# A fitted model's guesses for real and hypothetical materials (not calculations)

Calculations on Pb(111) on B-ended TiB2(0001) (aluminium diboride structure) with ML-r²SCAN+rVV10 (remark: this method failed a lab check) yield an ideal work of separation (W_sep) of 2.1 J/m2.
With ML-r²SCAN+rVV10, we obtain for AgMg(110)/N-ended TaN(11−21) (ε-TaN structure) (remark: this method failed a lab check) an ideal work of separation (W_sep) of 1.9 J/m2.
Calculations on Au(111)/LiGaO2(100) (β-NaFeO2 structure) with ML-r²SCAN+rVV10 (remark: this method failed a lab check) yield an ideal work of separation (W_sep) of 1.3 J/m2.
Calculations on Ru(0001)/Li2O(110) (antifluorite structure) with ML-r²SCAN+rVV10 (remark: this method failed a lab check) yield an ideal work of separation (W_sep) of 1.3 J/m2.